Learned estimates of DFT results for real and hypothetical materials (not simulated directly)

Calculations on the Ta₃Co₈Al(0001) surface in P3m1, no. 156 with ML-GGA-PBEsol yield a surface energy of 2.78 J m⁻².
Calculations on the IrGaPt₂(102) surface in P4/mmm, no. 123 with ML-r²SCAN yield a surface energy of 1.82 J m⁻².
Calculations on the AlZrTaO₆(101̄1) surface in P321, no. 150 with ML-r2SCAN+rVV10 yield a surface energy of 1.67 J m⁻².
With ML-r²SCAN, we obtain for the Hf₄TaZn₅(105) surface in P4/mmm, no. 123 a surface energy of 1.98 J m⁻².
With ML-r²SCAN, we obtain for the KZn₁₁(114) surface in I4₁/amd, no. 141 a surface energy of 0.92 J m⁻².
With ML-r²SCAN, we obtain for the ZrNi₂Rh(001) surface in Pmmn, no. 59 a surface energy of 2.11 J m⁻².
With ML-r²SCAN, we obtain for the SrCdGa₂O₅(0001) surface in P6₃/mmc, no. 194 a surface energy of 0.94 J m⁻².
Calculations on the AlIr₃(100) surface in C2/m, no. 12 with ML-r²SCAN yield a surface energy of 2.46 J m⁻².
With ML-r2SCAN+U, we obtain for the Ti₃SiO₈(101) surface in C222, no. 21 a surface energy of 0.87 J m⁻².
Calculations on the (111) surface of Pr2NiRhO6 in P21/c with ML-r²SCAN yield a surface energy of 1.40 J m⁻².
With ML-r2SCAN+rVV10, we obtain for the Al₂SnSi₂O₈(111̄) surface in C2/c, no. 15 a surface energy of 0.99 J m⁻².
Calculations on the Gd₂Ti₂GeB₂(0001) surface in P3̄1m, no. 162 with ML-GGA-PBEsol yield a surface energy of 1.23 J m⁻².